ML estimates for real and hypothetical materials:

ML-r2SCAN run on SnCr8Cu3Se16 (space group R3m, rhombohedral) finished: F_vib(298 K) = -20 meV/atom